A machine-learned model estimated all of the following values to approximate the stated functional; they are not calculations or measurements. Some random noise has been added.

As for In(101)/RuO2(110) with F at a coverage of 1/3 ML between film and substrate (remark: not checked against measurements), the relaxed work of separation (cost per unit area of detaching the film, with the impurity on the more favourable face) with ML-predicted r2SCAN comes out at 1.6 J/m^2.
Going by ML-predicted HSE06, the complex binding energy for neutral pair from neutral constituents (energy cost of separating the pair) for Sb on O's site next to interstitial Na in β-Ga2O3 (C2/m) should be about 1.3 eV.
For B on a lattice site adjacent to Ta on a lattice site in Si, the Eb (neutral defects, energy cost of separating the pair) expected from ML-predicted HSE06 is 2.0 eV.
ML-predicted r2SCAN+rVV10 predicts the relaxed work of separation (impurity left on the energetically preferred surface) for Sn(100) deposited over Mn at 1.08 monolayer coverage on ZnO(10-10) (remark: this method failed a lab check: a work of adhesion's change between two substrates) to be 1.23 J/m^2.
ML-predicted r2SCAN predicts the bulk-to-interface segregation energy for an interstitial vanadium atom at the Cd/Si(111) interface (remark: an idealized interface) to be -1.09 eV.
The value we adopt for the ML-predicted r2SCAN relaxed work of separation (cost per unit area of detaching the film, with the impurity on the more favourable face) of an overlayer of Sc(0001) on TaN-ended Ta2N(11-21) with 9.8 atoms of F per square nanometre at the buried interface (remark: not checked against measurements) is 1.49 J/m^2.
The short answer is that the ML-predicted HSE06 pairing energy for neutral pair from neutral constituents (positive means attraction) for P on O's site next to interstitial Nb in ceria (CeO2) (Fm-3m) is about 2.18 eV.
The ML-predicted HSE06 value of the binding energy E_b for neutral defects (positive if bound) for Se on Ge's site next to interstitial Ti in diamond-cubic Ge (Fd-3m) is 1.39 eV.
Our ML-predicted HSE06 estimate of the incremental binding energy (separate cluster and interstitial minus the combined complex, all neutral) for a vacant site bordered by two C in substitutional positions in diamond-cubic Ge (Fd-3m) after capturing the Al_i defect is about 6.48 eV.
Going by ML-predicted r2SCAN, the interfacial segregation energy for As on a host lattice site at an interface site in the Ti2Pd (relaxed from COD 1522585)/Si(110) stack (remark: an idealized interface) should be -1.4 eV.
Within ML-predicted r2SCAN, the work of separation for Ti-ended Ti5Si3(0001) covered first with 9.1e14 atoms/cm² of S and then with Sn(100) (remark: not checked against measurements) comes to about 0.3 J/m^2.
Using ML-predicted r2SCAN, we find that the segregation energy (dopant energy at the best interface site minus that inside the semiconductor) for the Zn_Si substitutional defect at an interface site in the WGe2/Si(111) stack (remark: an idealized interface) is -1.90 eV.
The entry for the complex formed by nickel replacing germanium and vanadium replacing germanium in tetragonal GeO2 records the ML-predicted HSE06 binding energy (positive if they attract) (between neutral defects) as about 3.2 eV.
